Neural-network predictions for known or invented materials

crystal & method & remark & ρ [g cm⁻³] \\
\hline
amorphous Al59Zr26Hf10Y5 oxynitride with 50% N & ML-r2SCAN+rVV10 & a learned potential made the glass & 4.80 \\
Al21.4Si10Ti5.5O63.1 glass & ML-r2SCAN+rVV10 & a learned potential made the glass & 3.00 \\
amorphous P41Ga33Ti26 oxide & ML-r2SCAN+rVV10 & a learned potential made the glass & 3.38 \\
Al20.9Ga14.8Zn5.3O58.9 glass & ML-r2SCAN+rVV10 & a learned potential made the glass & 4.17 \\
glassy nickel-titanium-boron (63 at.% Ni, 19 at.% Ti and 18 at.% B) & ML-r2SCAN meta-GGA & a learned potential made the glass & 7.50 \\
glassy cobalt-niobium-boron (77 at.% Co, 5 at.% Nb and 18 at.% B) & ML-r2SCAN meta-GGA & a learned potential made the glass & 8.46 \\
gallium-selenium-sulfur glass (25 at.% Ga, 57 at.% Se and 18 at.% S) & ML-r2SCAN+rVV10 & a learned potential made the glass & 4.13 \\
glassy cobalt-iron-tantalum-boron (73 at.% Co, 11 at.% Fe, 6 at.% Ta and 10 at.% B) & ML-r2SCAN meta-GGA & a learned potential made the glass & 9.35 \\